Predictions of a model fitted to DFT for real and hypothetical materials (not calculations).

the monoclinic Al2O3(100)/tetragonal CaO2(001) heterointerface was studied in ML-r2SCAN+rVV10 with HSE06 band edges, where its conduction band lineup (Al2O3 measured from CaO2) equals 0.7 eV.
Within ML-r2SCAN+rVV10 with HSE06 band edges, the trigonal GeO2(10-10)/orthorhombic AlInN2(010) [wurtzite (10-10)] heterointerface is found to have a conduction band lineup (GeO2 measured from AlInN2) of 0.9 eV.
P63/mmc LiNbO2(0001) on R-3m RbLuS2(0001) was studied in ML-r2SCAN+rVV10 with HSE06 band edges, where its conduction band lineup (LiNbO2 measured from RbLuS2) equals 0.8 eV.
Fm-3m NaF(100) on P63/mmc ScAl3C3(10-14) was studied in ML-r2SCAN+rVV10 with HSE06 band edges, where its conduction band lineup (NaF measured from ScAl3C3) equals 1.6 eV.
Within ML-r2SCAN+rVV10 with HSE06 band edges, the orthorhombic BaPdS2(110)/tetragonal CuInS2(101) heterointerface is found to have a conduction band lineup (BaPdS2 measured from CuInS2) of 0.1 eV.
Within ML-r2SCAN+rVV10 with HSE06 band edges, the cubic InP(110)/4H SiC(10-10) heterointerface is found to have a conduction band lineup (InP measured from SiC) of -1.3 eV.
the rhombohedral SrCN2(11-20)/palmierite-type Ba3V2O8(0001) heterointerface was studied in ML-r2SCAN+rVV10 with HSE06 band edges, where its conduction band lineup (SrCN2 measured from Ba3V2O8) equals 0.9 eV.
Cmc21 Sr2Nb2O7(010) on Cc Cu2SnS3(010) was studied in ML-r2SCAN+rVV10 with HSE06 band edges, where its conduction band lineup (Sr2Nb2O7 measured from Cu2SnS3) equals 0.5 eV.
the C-type Ho2O3(100)/monoclinic La2Si2O7(011) heterointerface was studied in ML-r2SCAN+rVV10 with HSE06 band edges (remark: 4f levels left out), where its conduction band lineup (Ho2O3 measured from La2Si2O7) equals -1.0 eV.
Within ML-r2SCAN+rVV10 with HSE06 band edges, P42/mnm TiO2(100) on P213 ZrOS(100) is found to have a conduction band lineup (TiO2 measured from ZrOS) of -1.6 eV.
Within ML-r2SCAN+rVV10 with HSE06 band edges, the rhombohedral Sb2TeSe2(0001)/cubic Ge(100) heterointerface is found to have a conduction band lineup (Sb2TeSe2 measured from Ge) of -0.8 eV.
Within ML-r2SCAN+rVV10 with HSE06 band edges, the orthorhombic SrHfO3(001)/ScIn3N4(010) (Cm) [wurtzite (11-20)] heterointerface is found to have a conduction band lineup (SrHfO3 measured from ScIn3N4) of 2.3 eV.
Within ML-r2SCAN+rVV10 with HSE06 band edges, the hexagonal PbI2(0001) [4H polytype]/monoclinic InTaO4(110) heterointerface is found to have a conduction band lineup (PbI2 measured from InTaO4) of -1.8 eV.
F-43m InP(110) on Fd-3m C(111) was studied in ML-r2SCAN+rVV10 with HSE06 band edges, where its conduction band lineup (InP measured from C) equals -3.7 eV.
the cubic BP(110)/tetragonal Cu2ZnGeSe4(101) heterointerface was studied in ML-r2SCAN+rVV10 with HSE06 band edges, where its conduction band lineup (BP measured from Cu2ZnGeSe4) equals 1.0 eV.
the antifluorite Na2O(111)/tetragonal CuInSe2(110) heterointerface was studied in ML-r2SCAN+rVV10 with HSE06 band edges, where its conduction band lineup (Na2O measured from CuInSe2) equals 2.4 eV.
Within ML-r2SCAN+rVV10 with HSE06 band edges, the cubic ZnSe(110)/rhombohedral NaRhO2(10-14) heterointerface is found to have a conduction band lineup (ZnSe measured from NaRhO2) of -1.2 eV.
Within ML-r2SCAN+rVV10 with HSE06 band edges, R-3m Sb2Te3(0001) on P-3m1 CaMg2N2(0001) is found to have a conduction band lineup (Sb2Te3 measured from CaMg2N2) of -3.1 eV.
Within ML-r2SCAN+rVV10 with HSE06 band edges, the scheelite-type SrZnF4(001)/tetragonal Ba2SnO4(001) heterointerface is found to have a conduction band lineup (SrZnF4 measured from Ba2SnO4) of -0.1 eV.
Within ML-r2SCAN+rVV10 with HSE06 band edges, the orthorhombic SnS(100)/cubic Ge(100) heterointerface is found to have a conduction band lineup (SnS measured from Ge) of -0.3 eV.
the α-Ge3N4(10-10)/monoclinic Nb2O5(100) heterointerface was studied in ML-r2SCAN+rVV10 with HSE06 band edges, where its conduction band lineup (Ge3N4 measured from Nb2O5) equals 1.3 eV.
Within ML-r2SCAN+rVV10 with HSE06 band edges, the cubic SiC2N4(110)/cubic HfO2(111) heterointerface is found to have a conduction band lineup (SiC2N4 measured from HfO2) of 0.6 eV.
Within ML-r2SCAN+rVV10 with HSE06 band edges, the cubic Cs2PtCl6(110)/orthorhombic CaTiO3(010) heterointerface is found to have a conduction band lineup (Cs2PtCl6 measured from CaTiO3) of -1.6 eV.
Within ML-r2SCAN+rVV10 with HSE06 band edges, the cubic In2O3(110)/hexagonal BeO(11-20) heterointerface, fit 2 is found to have a conduction band lineup (In2O3 measured from BeO) of -5.6 eV.